| formula | space group | system | functional | remark | result |
|---|---|---|---|---|---|
| Sr2Pt3AgGe4 | P-4m2 | - | ML-DFT (r2SCAN) | - | shear modulus 33.1 GPa |
| monoclinic NdBi3S6 | #11 | (012) facet | ML-r2SCAN+rVV10 | 4f levels left out | E_vac − E_VBM 5.52 eV |
| hexagonal LaAuSiH | #187 | - | ML-hybrid DFT (HSE06) | - | predicted E_gap 0.00 eV |
| film of MgS(100) on Y2Ge2O7(001) | - | - | ML-r2SCAN+rVV10 with HSE06 band edges | - | VBM of MgS relative to Y2Ge2O7 2.73 eV |
| orthorhombic CaLa2PbO6 | #65 | - | ML-DFT (r2SCAN) | without LO-TO splitting | top zone-centre optical mode 579 cm⁻¹ |
| orthorhombic SrNi5As3 | #63 | (110) facet | ML-DFT (r2SCAN) | - | work function 3.31 eV |
| monoclinic BaW2TeO9 | #4 | H_i defect, at the allowed chemical potentials that minimize its formation energy | ML-r2SCAN with HSE06 band edges | further charges may be stable | energy of defect formation with the Fermi level at the gap centre 0.17 eV |
| cubic UAuBa | #216 | (110) facet | ML-r2SCAN+rVV10 | - | work function 2.58 eV |
| orthorhombic VS (vanadium monosulfide) | #59 | (101) facet | ML-r2SCAN+U+rVV10 | - | E_vac − E_VBM 4.14 eV |
| glassy Sc0.58Ge0.42O0.67N0.69 | - | - | ML-r2SCAN+rVV10 | a learned potential made the glass | mass density 4.25 g/cm^3 |
| amorphous SiO2/HfO2 stack with an oxide layer whose cations are 50% beryllium and 50% lanthanum at a combined areal density of 3.6×10¹⁴ cm⁻² | - | - | ML-DFT (r2SCAN) | a learned potential made the glass; this method failed a lab check; the HfO2 is largely crystalline | shift in threshold voltage -0.354 V |
| orthorhombic Hf6Mo5Fe | #71 | - | ML-DFT (r2SCAN) | - | ΔE_f -0.06 eV per atom |
| triclinic Sr3LaAl3SbPt6 | #1 | - | ML-DFT (r2SCAN) | - | predicted E_gap 0.00 eV |
| Sr(111) on LiAlO2(100) (γ-LiAlO2 structure) | - | - | ML-r2SCAN+rVV10 | this method failed a lab check | interface separation energy 0.47 J/m2 |
| tetragonal SbP (antimony phosphide) | #142 | - | ML-DFT (r2SCAN) | - | predicted E_gap 0.00 eV |
| Sc2Si2O7(110) (thortveitite type)–Ir(001) interface | - | - | ML-r2SCAN+rVV10 with HSE06 band edges | - | n-type Schottky barrier height 2.47 eV |
| Mg8I2O15 | Pmc21 | (111) surface | ML-DFT (r2SCAN) | - | E_vac − E_VBM 6.08 eV |
| amorphous In62Ti38 oxide | - | - | ML-r2SCAN+rVV10 | a learned potential made the glass | mass density 5.85 g/cm^3 |
| Ge2SSe2 | Cc | - | ML-hybrid DFT (HSE06) | - | predicted E_gap 2.29 eV |
| film of RbLuO2(0001) on CsO(011), fit 2 | - | - | ML-r2SCAN+rVV10 with HSE06 band edges | - | VBM of RbLuO2 relative to CsO -0.81 eV |
| orthorhombic Y2Sc2Ag3Pt | #25 | - | ML-DFT (r2SCAN) | - | ω_p 3.11 eV |
| film of SrS(100) on Xe(100) | - | - | ML-r2SCAN+rVV10 with HSE06 band edges | - | VBM of SrS relative to Xe 3.26 eV |
| PtSb on Si(001) | - | - | ML-r2SCAN with HSE06 band edges | this method failed a lab check | n-type Schottky barrier height 0.71 eV |
| P63/mmc Hf(0001) on Pnma IrGe(101) | - | - | ML-r2SCAN+rVV10 | this method failed a lab check | work of separation per unit area 4.71 J/m2 |